* calcium carbide in P2/m, C-site vacancy: ML-HSE (remark: further charges may be stable) (+1/0) CTL below the CBM 0.93 eV
* SrCa₄TmMn₁₂Sn₂ in P4/nmm: ML-r²SCAN solar absorptance of an opaque sample 47.5 %
* Se₂S₃ in P3̄: ML-HSE estimated direct gap Eg^dir 2.25 eV
* SrSnCl₄ (101) in P4/nmm, from the bulk band edges: ML-r2SCAN+rVV10 conduction band minimum below the vacuum level 3.29 eV
* SrSnGeO5 in C2/c: ML-r²SCAN phonon contribution to the Helmholtz free energy (T = 100 K) 65.8 meV atom⁻¹
* SrTa2O2(P2O7)2 in P21/c: ML-r2SCAN+U elastic constant C13 41 GPa
* Pb₂Nb₂O₇ in Cmmm: ML-r²SCAN electron DOS mass mde 1.02 mₑ
* InTe₄ in Fmmm: ML-r²SCAN atomization energy per atom 2.41 eV/atom
* Cu₃NiO₂F₈ in I4mm: ML-r²SCAN DOS(EF) 0.211 per eV per atom
* Mg₃Zr₅ in Cmmm: ML-r²SCAN ωp,min 2.21 eV
* CoCu₂Ga₂ in I4/mmm: ML-r²SCAN elastic constant C33 191 GPa
* Si₀.₆₈₇₅Ge₀.₁₈₇₅Sn₀.₁₂₅/ZnₓMg₁₋ₓS (x = 0.1875) heterostructure on a (001) Si₀.₂₅Ge₀.₇₅ substrate: ML-HSE06 with spin–orbit coupling estimated bandgap of Si₀.₆₈₇₅Ge₀.₁₈₇₅Sn₀.₁₂₅ 0.83 eV